At the ML-DFT-r2SCAN level, Ba₃Mn₉Zn₃Ga₈ (space group No. 155) shows a Debye temperature of 302 K.
At the ML-r²SCAN+U level, Rb₃RhF₇ (space group No. 55) shows a dE_g/dP of -21 meV/GPa.